About these data: all values are estimated by a machine-learned model of the named method and are neither calculated nor measured. Some random noise has been added.

The ML-estimated HSE06 total binding energy (energy released on assembling the neutral cluster from isolated neutral defects) for the Se3BeV complex in silicon-I is 9.5 eV.
Applied to the (Fe_{Sn} + S_{O}) complex in α-tin monoxide, ML-estimated HSE06 gives the E_bind for neutral pair from neutral constituents (energy cost of separating the pair) as about 0.9 eV.
The binding energy for neutral pair from neutral constituents (energy released on pairing) that ML-estimated HSE06 assigns to the oxygen–lanthanum complex (O(i)–La(Si)) in elemental silicon-I is 1.0 eV.
At the ML-estimated HSE06 level, the binding energy for neutral defects (isolated defects minus complex) for the Fe_{Si}–Ru_{Si} center in zinc blende SiGe (F-43m, an ordered alloy) is 0.5 eV.
Here the relaxed work of separation (impurity left on the energetically preferred surface) for the Sn (100)/PdCoO₂ (011̄2) stack with 8.7 atoms of carbon per square nanometre between the layers (remark: not checked against measurements) is given by ML-estimated r2SCAN as 0.3 J/m2.
We report the ML-estimated HSE06 binding energy of the complex (neutral pair from neutral constituents, positive = bound) for a vacancy of O next to Cd on Hf's site in HfZrO4 (Pc, an ordered alloy) as 6.0 eV.
The ML-estimated r2SCAN+rVV10 relaxed separation work for baddeleyite-type HfO₂ (1̄11) coated with Ru (0001), with chlorine impurities at 4.6e14 cm⁻² at the boundary (remark: this method failed a lab check: a work of adhesion's change between two substrates) is 0.4 J/m2.
Turning to an extra carbon atom between lattice sites bound to a vacancy decorated with three N on adjacent substitutional sites in α-germanium, the ML-estimated HSE06 incremental binding energy (separate cluster and interstitial minus the combined complex, all neutral) amounts to 3.7 eV.
The ML-estimated HSE06 value of the sequential binding energy (energy with which the preformed neutral cluster holds one further neutral interstitial) for lithium at an interstitial site added to the vacancy-centred PV cluster in Si is about 2.04 eV.
The ML-estimated r2SCAN prediction for the segregation energy of the NiB/Si (110) interface with a single tin atom replacing Si (remark: an idealized interface) is 0.0 eV.
When Ta(Si)–O(C) in 3C-SiC (F-43m) is treated with ML-estimated HSE06, the Eb (neutral pair from neutral constituents, > 0 is attractive) is 0.67 eV.
